Properties predicted by machine learning for possibly hypothetical materials

Rb2AgHCl6 in P21/c
functional: ML-r2SCAN+rVV10
m*h,∥c: 1.41 mₑ

RbKTeF6 in P312
functional: ML-r2SCAN
m*h,∥c: 14.2 mₑ

KMg4InSbP3 in Cmcm
functional: ML-r2SCAN
m*h,∥c: 1.91 mₑ

Rb9Li2Mg2I5Br10 in P-1
functional: ML-r2SCAN+rVV10
m*h,∥c: 7.6 mₑ

BaCa2MgSi2O8 in P-3
functional: ML-r2SCAN
m*h,∥c: 3.6 mₑ

Bi3AlTe6 in R3m
functional: ML-r2SCAN+rVV10
m*h,∥c: 0.86 mₑ

Sr2ZnZrS5 in Cmc21
functional: ML-r2SCAN
m*h,∥c: 0.89 mₑ

MgZnP2Se6 in P21
functional: ML-r2SCAN+rVV10
m*h,∥c: 2.30 mₑ